These calculated values have been blurred a little, so none is exact.

The approximate HSE06 hybrid DFT result for the binding energy (positive if they attract) (between neutral defects) of Sr on Hf's site next to Ti on Hf's site in HfZrO4 (Pc, an ordered alloy) (remark: the host may rearrange around Sr_Hf–Ti_Hf(0)) is about 0.58 eV.
Evaluating the metastable transition level below conduction band (+2/+1) for an O vacancy complexed with H at an interstitial site (V$_{\mathrm{O}}$–H$_{\mathrm{i}}$) in cubic Sc$_2$O$_3$ (Ia$\bar{3}$, cubic) (remark: the atom fills the vacancy) with approximate HSE06 hybrid DFT gives about 4.68 eV.
Method: approximate HSE06 hybrid DFT; property: segregation energy (from the interior of Si0.5Ge0.5); structure: nitrogen occupying Ge or Si lattice sites at the interface of Si$_{0.5}$Ge$_{0.5}$ on (001)-oriented silicon (1.69×10¹⁴ per cm²) (remark: another sort of site lies lower; the alloy is an ordered stand-in); value: -0.3 eV.
The approximate r2SCAN meta-GGA functional places the segregation energy per defect for a (21$\bar{3}$0) ruthenium grain boundary decorated with an interstitial S atom in void 1 and a substitutional C atom on the dilated lattice site at about -1.15 eV.
For the segregation energy per defect for the iridium Σ11(113) boundary hosting hydrogen in interstitial void no. 1, the approximate LDA (Quantum ESPRESSO, on a learned potential's structure) value is -0.1 eV.
Approximate r2SCAN meta-GGA predicts the energy relative to the main interface site (as an interstitial, in the interface) for interstitial Br at the Si$_{0.5}$Ge$_{0.5}$/Si(111) interface (1.95×10¹⁴ per cm²) (remark: another sort of site lies lower; the alloy is an ordered stand-in) to be -0.03 eV.
Note that the approximate HSE06 hybrid DFT metastable transition level below conduction band (+1/0) for H at an interstitial site complexed with H at an interstitial site (H$_{\mathrm{i}}$–H$_{\mathrm{i}}$) in monoclinic ZrO$_2$ (P2$_1$/c, monoclinic) is 2.54 eV.
In the approximate r2SCAN meta-GGA description of interfacial Al occupying Ga or In lattice sites in the In$_{0.25}$Ga$_{0.75}$N/GaN(0001) heterostructure (0.71×10¹⁴ per cm²), the segregation energy (from the interior of In0.25Ga0.75N) is 0.06 eV.
Note on Ga on Zr's site next to a vacancy of O in monoclinic ZrO2 (P21/c): binding energy (positive if they attract) (Ga_Zr(0) + v_O(+2) → Ga_Zr–v_O(+2)) with approximate HSE06 hybrid DFT is 0.9 eV.
Here the shift of the electron barrier for the Sb dopant occupying Si site 1 in layer 5 of an amorphous Ti$_{0.50}$(Si,Ge)0.50 contact to Si$_{0.5}$Ge$_{0.5}$ (2 Ge and 2 Si nearest neighbors, sample 2) is given by approximate r2SCAN (VASP, relaxed, spin orbit: False) as -0.67 eV.
For reference, the approximate HSE06 hybrid DFT transition level below conduction band (0/-1) for Mg-site Ga complexed with an O vacancy (Ga$_{\mathrm{Mg}}$–V$_{\mathrm{O}}$) in rock-salt MgO is about 0.73 eV.
Note on As in place of Ge or Si at the interface of Si0.5Ge0.5 on Ge(001) (1.55×10¹⁴ per cm²) (remark: the alloy is an ordered stand-in): partition energy (inside Si0.5Ge0.5 less inside Ge) with approximate HSE06 hybrid DFT is about -0.1 eV.
In this work, the energy relative to the main interface site (in place of Ga, in the interior of Al0.25Ga0.75N) for interfacial Sn occupying Al or Ga lattice sites in the Al$_{0.25}$Ga$_{0.75}$N/GaN(0001) heterostructure (2.85×10¹⁴ per cm²) at the approximate r2SCAN meta-GGA level is 0.08 eV.
Using approximate r2SCAN (VASP, relaxed), we find that the shift of the electron barrier for the selenium impurity occupying silicon site 1 in plane 2, surrounded by 4 Si, at an amorphous Ti$_{0.50}$Si$_{0.50}$ contact on silicon (sample 14) is about -0.09 eV.
For the metastable transition level above valence band (+6/+5) of O-site N complexed with O-site N (N$_{\mathrm{O}}$–N$_{\mathrm{O}}$) in hexagonal La$_2$O$_3$ (remark: a level of N_O–N_O may be missing), approximate HSE06 hybrid DFT yields 1.3 eV.
The entry for F migration by the vacancy mechanism in Y2O3 (Ia-3, bixbyite, on O's site, paired with a vacancy of O, charge +3) (remark: The guest and the vacancy have formal charges of one sign, so they may repel, and be kept together only by the definition) records the approximate r2SCAN meta-GGA migration barrier (in all three dimensions) as 1.11 eV.
